Surrogate-model predictions

Task: estimate the ML-HSE06 hybrid DFT result for the P_Zr-F_O complex in monoclinic ZrO2.
Answer: E_bind for F_O[1+] + P_Zr[1+] → (F_O-P_Zr)[2+] (energy released on pairing) 0.26 eV

Task: estimate the ML-HSE06 hybrid DFT result for Li on Si's site next to interstitial C in alpha-quartz SiO2 (P3221).
Answer: E_bind for Li_Si[0] + C_i[1+] → (Li_Si-C_i)[1+] (energy released on pairing) 5.99 eV

Q: What does ML-estimated HSE06 hybrid DFT give for the Zr_Zn-F_O complex in wurtzite ZnO (P6_3mc, no. 186) (remark: shallow levels aren't counted)?
A: The trap depth E_c − E_t (3+/1+) is 0.22 eV.

Q: What does surrogate HSE06 hybrid DFT give for the Ni_i-Ag_Si complex in diamond cubic Si (Fd-3m, no. 227) (remark: shallow levels aren't counted)?
A: The trap level E_t − E_v (0/1-) is 0.69 eV.

Q: What does estimated HSE06 hybrid DFT give for the I_O-Hf_La complex in hexagonal La2O3 (P-3m1, no. 164)?
A: The E_bind for Hf_La[1+] + I_O[7+] → (Hf_La-I_O)[8+] (energy released on pairing) is 0.22 eV.

Q: What does surrogate HSE06 hybrid DFT give for Na on Cd's site next to Ti on Cd's site in zinc-blende CdTe (F-43m)?
A: The E_bind for neutral pair from neutral constituents (energy released on pairing) is 1.19 eV.

Q: What does estimated HSE06 hybrid DFT give for the V_O-Sc_Al complex in θ-Al2O3?
A: The E_bind for Sc_Al[0] + V_O[1-] → (Sc_Al-V_O)[1-] (energy released on pairing) is 0.8 eV.

Task: estimate the surrogate HSE06 hybrid DFT result for Ge on Al's site next to La on Al's site in wurtzite AlN (P63mc) (remark: shallow levels aren't counted).
Answer: trap level E_t − E_v (2+/1+) 0.14 eV

Task: estimate the estimated HSE06 hybrid DFT result for the Be_i-Mo_Sn complex in romarchite (SnO).
Answer: E_bind for n-type limit, E_F = E_c (energy released on pairing) 0.33 eV

Q: What does ML-estimated HSE06 hybrid DFT give for the V_N-Sn_Si complex in beta-Si3N4 (remark: shallow levels aren't counted)?
A: The trap level E_t − E_v (3+/1+) is 0.14 eV.

Q: What does estimated HSE06 hybrid DFT give for the B_Si-Ag_Si complex in beta-SiC?
A: The E_bind for Ag_Si[1-] + B_Si[1-] → (Ag_Si-B_Si)[2-] (energy released on pairing) is 0.14 eV.

Task: estimate the ML-predicted HSE06 hybrid DFT result for the Si_Hf-B_Hf complex in monoclinic HfO2.
Answer: E_bind for B_Hf[1-] + Si_Hf[0] → (B_Hf-Si_Hf)[1-] (energy released on pairing) 0.91 eV

Q: What does ML-predicted HSE06 hybrid DFT give for O on C's site next to interstitial C in C (Fd-3m)?
A: The E_bind for neutral pair from neutral constituents (energy released on pairing) is 5.34 eV.

Q: What does ML-predicted HSE06 hybrid DFT give for Cu on Ga's site next to interstitial Na in zinc-blende GaAs (F-43m)?
A: The E_bind for neutral pair from neutral constituents (energy released on pairing) is 1.69 eV.

Q: What does ML-estimated HSE06 hybrid DFT give for interstitial H next to interstitial Na in zinc-blende SiGe (F-43m) (an ordered alloy)?
A: The E_bind for p-type limit, E_F = E_v (energy released on pairing) is -0.2 eV.

Q: What does ML-predicted r2SCAN meta-GGA give for interstitial Pt diffusion in rhombohedral TaLiO3 (q=0)?
A: The migration barrier is 1.29 eV.